MgSr₂Ge₂O₇ melilite
functional: ML-DFT-r2SCAN
maximum effective transverse piezoelectric coefficient e_31,f: 0.16 C/m2

Y₅Tl₃O₁₂ (P1)
functional: ML-DFT-r2SCAN
maximum effective transverse piezoelectric coefficient e_31,f: 0.21 C/m2

Am2NbO6 (P321)
functional: ML-DFT-r2SCAN
maximum effective transverse piezoelectric coefficient e_31,f: 0.8 C/m2

ZnCoSF5 (P1)
functional: ML-r²SCAN+U and HSE06
maximum effective transverse piezoelectric coefficient e_31,f: 0.34 C/m2

Hg₂MgS₃ (C2)
functional: ML-DFT-r2SCAN
maximum effective transverse piezoelectric coefficient e_31,f: 0.6 C/m2

Ga₂HgSe₄ (I4̄)
functional: ML-DFT-r2SCAN
maximum effective transverse piezoelectric coefficient e_31,f: 0.27 C/m2

MgNa₂SiSe₄ (I4̄2m)
functional: ML-r²SCAN+rVV10 and r²SCAN
maximum effective transverse piezoelectric coefficient e_31,f: 0.7 C/m2

Zn₂V₃Mg₄As₃O₂₁ (P2₁)
functional: ML-r²SCAN and HSE06
maximum effective transverse piezoelectric coefficient e_31,f: 0.4 C/m2

MgSmBa₂N₃ (P6̄m2)
functional: ML-DFT-r2SCAN
maximum effective transverse piezoelectric coefficient e_31,f: 1.1 C/m2

Bi₅AgSe₈ (P4̄2m)
functional: ML-r²SCAN+rVV10 and r²SCAN
maximum effective transverse piezoelectric coefficient e_31,f: 0.4 C/m2

Al₂Ca₂Sr₃Te₄Se₄ (R3m)
functional: ML-r²SCAN+rVV10 and r²SCAN
maximum effective transverse piezoelectric coefficient e_31,f: 0.18 C/m2

ordered BaKAs₀.₅P₀.₅ (P6̄m2)
functional: ML-r²SCAN+rVV10 and r²SCAN
maximum effective transverse piezoelectric coefficient e_31,f: 0.13 C/m2

Li3SbSe3 (R3c)
functional: ML-r²SCAN+rVV10 and r²SCAN
maximum effective transverse piezoelectric coefficient e_31,f: 0.23 C/m2

HgOF3 (P212121)
functional: ML-r²SCAN+U and HSE06
maximum effective transverse piezoelectric coefficient e_31,f: 0.10 C/m2

CuSCN (R3m)
functional: ML-DFT-r2SCAN
maximum effective transverse piezoelectric coefficient e_31,f: 0.09 C/m2

AsSCN (R3m)
functional: ML-DFT-r2SCAN
maximum effective transverse piezoelectric coefficient e_31,f: 0.14 C/m2

P₂Ir₂O₉ (Cc)
functional: ML-DFT-r2SCAN
maximum effective transverse piezoelectric coefficient e_31,f: 0.5 C/m2

ordered In₀.₂Al₀.₈Sb (Imm2)
functional: ML-r²SCAN+rVV10 and r²SCAN
maximum effective transverse piezoelectric coefficient e_31,f: 0.08 C/m2

Al₂BaS₄ (Cc)
functional: ML-DFT-r2SCAN
maximum effective transverse piezoelectric coefficient e_31,f: 0.4 C/m2

SnCu₂F₈ (I222)
functional: ML-r²SCAN and HSE06
maximum effective transverse piezoelectric coefficient e_31,f: 0.08 C/m2

Hf₂V₂O₉ (Cc)
functional: ML-DFT-r2SCAN
maximum effective transverse piezoelectric coefficient e_31,f: 0.6 C/m2

ordered AgIn₀.₅Ga₀.₅Se₂ (I4̄)
functional: ML-r²SCAN+rVV10 and r²SCAN
maximum effective transverse piezoelectric coefficient e_31,f: 0.4 C/m2

Lu₃Dy₅O₁₂ (I2₁2₁2₁)
functional: ML-r²SCAN and HSE06
maximum effective transverse piezoelectric coefficient e_31,f: 0.024 C/m2

DyAgO2 (P-421m)
functional: ML-r²SCAN+rVV10 and r²SCAN
maximum effective transverse piezoelectric coefficient e_31,f: 0.13 C/m2

Cu₂VO₇P (Cm)
functional: ML-r²SCAN and HSE06
maximum effective transverse piezoelectric coefficient e_31,f: 0.7 C/m2

Sn₃Cs₂I₈ (Cm)
functional: ML-r²SCAN+rVV10 and r²SCAN
maximum effective transverse piezoelectric coefficient e_31,f: 0.32 C/m2

Sc3Al5O12 (Pc)
functional: ML-DFT-r2SCAN
maximum effective transverse piezoelectric coefficient e_31,f: 0.4 C/m2

CdBeSe2 (R3m)
functional: ML-DFT-r2SCAN
maximum effective transverse piezoelectric coefficient e_31,f: 0.14 C/m2

Mg2(BO3)(OH) (P21)
functional: ML-DFT-r2SCAN
maximum effective transverse piezoelectric coefficient e_31,f: 0.5 C/m2

Sr(O2)2F2 (Pca21)
functional: ML-r²SCAN+rVV10 and HSE06
maximum effective transverse piezoelectric coefficient e_31,f: 0.19 C/m2

ordered Al₀.₂₅In₀.₇₅ZnSbSe (R3m)
functional: ML-DFT-r2SCAN
maximum effective transverse piezoelectric coefficient e_31,f: 0.09 C/m2

ZrMgBa₂S₅ (Cmc2₁)
functional: ML-r²SCAN+rVV10 and r²SCAN
maximum effective transverse piezoelectric coefficient e_31,f: 0.4 C/m2